# Learned estimates of DFT results for materials that may not exist

| formula | space group | method | r2SCAN gap without the coupling [eV] |
|---|---|---|---|
| NH3SO3 | Pbca | ML-DFT-r2SCAN | 6.48 |